Estimates for ideal, clean interfaces

crystal	method	remark	result
NbGe2(0001)/MgTiO3(01-12) interface	ML-estimated r2SCAN+rVV10	this method failed a lab check: work of separation	work of interfacial separation 1.3 J m⁻²
Cmcm Pd3S(110) on Im-3m Mo(110)	ML-estimated r2SCAN+rVV10	-	work of interfacial separation 3.9 J m⁻²
Co2AlSi2(0001)/PtIn2(111) interface	ML-estimated r2SCAN+rVV10	-	work of interfacial separation 1.7 J m⁻²
I4/m Nb5Se4(110) on Pnma Ni2Si(101)	ML-estimated r2SCAN+rVV10	-	work of interfacial separation 1.9 J m⁻²
P63/mmc Co(0001) on Fm-3m YB12(111)	ML-estimated r2SCAN+rVV10	-	work of interfacial separation 5.5 J m⁻²
AlN(11-20)/TiS3(001) interface	ML-estimated r2SCAN+rVV10	-	work of interfacial separation 0.4 J m⁻²
NiSi(001)/PtSn(10-11) interface	ML-estimated r2SCAN+rVV10	-	work of interfacial separation 2.9 J m⁻²
tetragonal YSi2(001)/NdCd(100) interface	ML-estimated r2SCAN+rVV10	-	work of interfacial separation 3 J m⁻²
Ca2Ta2O7(100)/LaN(100) interface	ML-estimated r2SCAN+rVV10	-	work of interfacial separation 1.5 J m⁻²
Au(001) on a KTaO3(110) (cubic perovskite structure) substrate	ML-estimated r2SCAN+rVV10	this method failed a lab check: a work of adhesion's change between two substrates	work of separation (WoS) 0.6 J m⁻²
Pd2Si(0001)/Ni5Ge3(110) interface	ML-estimated r2SCAN+rVV10	-	work of interfacial separation 3.2 J m⁻²
CrO2(100)/InGaP2(001) [zincblende (100)] interface	ML-estimated r2SCAN+rVV10	this method failed a lab check: work of separation	work of interfacial separation 0.9 J m⁻²
TiTc(100)/P(010) interface	ML-estimated r2SCAN+rVV10	this method failed a lab check: work of separation	work of interfacial separation 4.9 J m⁻²
Au(001) on CeO2(111) (fluorite structure)	ML-estimated r2SCAN+rVV10	this method failed a lab check: a work of adhesion's change between two substrates	work of separation (WoS) 0.8 J m⁻²
RuAl(110) on a MoN-terminated MoN(11−20) (δ-MoN structure) substrate	ML-estimated r2SCAN+rVV10	this method has passed no lab check, and failed one on pairs that react	work of separation (WoS) 3.8 J m⁻²
BiOCl(001)/ZnGa2O4(110) interface	ML-estimated r2SCAN+rVV10	-	work of interfacial separation 0.3 J m⁻²